Machine-learning estimates, not calculations

I41/amd Sn(110) on I41/amd CaCrO4(110); ML-r2SCAN+rVV10 (remark: this method failed a lab check: work of separation); work per unit area to separate the interface into two free surfaces: 0.45 J/m²